Compound, Symmetry, Theory, Saturation magnetization [T]
Ga2UCl6, P21/c, ML-r2SCAN+U+rVV10, 0.09